These calculated values have been blurred a little, so none is exact

According to approximate hybrid DFT (HSE06), the (N(O) + N(O)) complex in beta-Ga2O3 (C2/m, #12) has a binding energy (positive if they attract) (N_O(+1) + N_O(+1) → N_O–N_O(+2)) of 2.4 eV. According to approximate hybrid DFT (HSE06), Li on Ga's site next to Si on Ga's site in wurtzite GaN (P63mc) has a binding energy (positive if they attract) (Fermi level at the conduction band's bottom) of 0.88 eV. At the approximate hybrid DFT (HSE06) level, Bi on Si's site next to interstitial Cl in diamond cubic Si (Fd-3m) (remark: Bi_Si–Cl_i(+2) is lower with its parts further apart) shows a binding energy (positive if they attract) (Fermi level at the valence band's top) of -0.41 eV. According to approximate hybrid DFT (HSE06), the (B(Si) + V(Si)) complex in 3C-SiC (F-43m, #216) (remark: B_Si–v_Si(0) can rearrange into a lower defect; B_Si–v_Si can rearrange into a lower defect; v_Si can rearrange into a lower defect) has a binding energy (positive if they attract) (B_Si(0) + v_Si(0) → B_Si–v_Si(0)) of 0.73 eV. According to approximate hybrid DFT (HSE06), Sr on Hf's site next to Ti on Hf's site in HfO2 (Pca21) (remark: the host may rearrange around Sr_Hf–Ti_Hf(0)) has a binding energy (positive if they attract) (Sr_Hf(0) + Ti_Hf(0) → Sr_Hf–Ti_Hf(0)) of 0.98 eV. At the approximate hybrid DFT (HSE06) level, the (Si(As) + Si(As)) complex in cubic BAs (F-43m, #216) shows a binding energy (positive if they attract) (between neutral defects) of -0.37 eV. According to approximate hybrid DFT (HSE06), the (Hf(Zr) + H(i)) complex in monoclinic ZrO2 has a binding energy (positive if they attract) (Fermi level at mid-gap) of -0.12 eV. At the approximate hybrid DFT (HSE06) level, the (Al(B) + Si(B)) complex in hexagonal BN shows a binding energy (positive if they attract) (between neutral defects) of 0.22 eV.